Estimates, from a fitted model

For each compound: ML-estimated thermal conductivity κ [W/mK]; ML-estimated Debye characteristic temperature [K]; ML-estimated shear modulus G [GPa]; ML-estimated volume per atom [Å³ per atom]; ML-estimated modulus of compression [gigapascals]
Mg0.1Ni0.9F2, 6.6 480 46.7 11.03 114
Ti2Zn12Sb6O7, 2.10 250 28.1 17.23 72
Ag0.48Sb0.52, 21.3 164 15.2 23.1 60
Li1 Si2, 12.3 558 37.5 16.79 64
Al1 Li1 S2, 10.4 420 23.4 19.69 50
Rh1 S3 Sb3 Y2, 8.4 273 38.1 22.3 87
TbSc0.9Eu0.1O3, 2.48 504 88 12.58 179
Au1 Cs1 F7 Hf1, 0.91 182 13.5 17.09 25.9